Task: estimate the ML-HSE06 + SOC result for the GaSb–InxAl1−xAs (x = 0.0625) heterointerface grown on GaSb(001) (remark: this method failed a lab check).
Answer: band offset CBM(In0.0625Al0.9375As) − CBM(GaSb) -0.13 eV

Task: estimate the ML-r2SCAN+rVV10 result for GeTaWS7 (space group P2/m).
Answer: bulk modulus B 41.8 GPa

Q: What does ML-DFT-r2SCAN give for triclinic Cs1 La1 S10 Sn4 (space group No. 2)?
A: The high-frequency dielectric constant ε∞ (r2SCAN) is 5.73.

Task: estimate the ML-r2SCAN+rVV10 with HSE06 band edges result for the AuAl2(111)–MoSSe monolayer (Se side down) interface (remark: this method failed a lab check).
Answer: Schottky barrier height for electrons 0.73 eV

Task: estimate the ML-PBEsol + SOC result for hexagonal Au1 Mn1 N1 Ti3 (space group No. 189).
Answer: bulk resistivity at room temperature 77 uOhm cm

Q: What does ML-r2SCAN+rVV10 give for the Nb3SiTe6 bilayer (remark: this method failed a lab check)?
A: The work of separation W_sep is 0.360 J m-2.

Q: What does ML-DFT-r2SCAN give for rhombohedral Pd15 Ru2 Y2 (space group No. 166)?
A: The formation enthalpy is -0.26 eV/atom.

Task: estimate the ML-DFT-r2SCAN result for trigonal Cr1 Ir1 La1 O6 (space group No. 163).
Answer: electron effective mass 4.9 m0

Q: What does ML-r2SCAN+rVV10 give for orthorhombic Ce1 Pb2 S5 Sb1 (space group No. 36)?
A: The effective hole mass is 14.1 m0.

Q: What does ML-DFT-r2SCAN give for monoclinic Al1 Ba2 Ca1 H5 Si2 (space group No. 4)?
A: The εs is 14.3.

Q: What does ML-r2SCAN+U+rVV10 give for triclinic Cl6 Co1 K1 Mn1 (space group No. 1)?
A: The electron effective mass is 10.1 m0.

Task: estimate the ML-DFT-r2SCAN result for a neutral vacancy on the iron sublattice in cubic B1 Fe3 Nb3 (space group No. 227) (Fe-rich chemical potentials).
Answer: defect formation enthalpy ΔHf 2.28 eV

Q: What does ML-DFT-r2SCAN give for a-HfO2 with a Mg3Pt overlayer (remark: a learned potential made the glass; this method failed a lab check)?
A: The effective work function is 3.34 eV.

Task: estimate the ML-DFT-r2SCAN result for tetragonal As1 Ca10 Ga4 O6 P3 (space group No. 129).
Answer: bulk modulus B 75 GPa

Q: What does ML-DFT-r2SCAN give for a stack with a mixed oxide of magnesium (50%) and thallium (50%) between amorphous SiO2 and amorphous HfO2 (remark: a learned potential made the glass; this method failed a lab check; the HfO2 is largely crystalline)?
A: The ΔVth is -0.831 V.

Task: estimate the ML-DFT-r2SCAN result for amorphous SiO2/HfO2 with an oxide layer of 50% Sn and 50% Ta (remark: a learned potential made the glass; this method failed a lab check; the HfO2 is largely crystalline).
Answer: ΔVth -0.168 V

Task: estimate the ML model of the study of adsorption in HSE06 (starting from r2SCAN's structures) result for the (11-20) surface plane of hexagonal In1 O3 Sb1 (space group No. 185).
Answer: ΔE_F* (HSE06) 1.11 eV

Task: estimate the ML-r2SCAN+rVV10 result for amorphous Ge19Sb42As15Se24 (remark: a learned potential made the glass).
Answer: gravimetric density 5.45 g/cm^3

Q: What does an ML model of a dielectric-dependent hybrid + SOC give for the SrSnO3–BaxPb1−xSnO3 (x = 0.5) heterointerface grown on KTa0.5Nb0.5O3(001) (remark: this method failed a lab check)?
A: The band offset CBM(Ba0.5Pb0.5SnO3) − CBM(SrSnO3) is -0.53 eV.

Q: What does ML-r2SCAN+rVV10 give for a-Si-B (33 at.% B, balance Si, 2.283 g/cm3) (remark: a learned potential made the glass)?
A: The modulus of elasticity in tension is 132 GPa.

Task: estimate the ML-r2SCAN+rVV10 result for P-4m2 AlInP2(100) [zincblende (110)] on C2/c LuVO4(010) (remark: this method failed a lab check).
Answer: W_sep 0.83 J m-2

Q: What does ML-DFT-r2SCAN give for the (114) surface plane of orthorhombic Fe4 Ge4 Y3 (space group No. 71)?
A: The work function is 3.82 eV.

Q: What does ML-r2SCAN+U give for monoclinic As1 F6 K3 (space group No. 14) (remark: without LO-TO splitting)?
A: The highest-frequency Γ mode without LO–TO splitting is 489 cm⁻¹.

Task: estimate the ML-DFT-r2SCAN result for amorphous Ta84Sr14Hf2 oxide (remark: a learned potential made the glass).
Answer: zero-frequency dielectric constant 18.1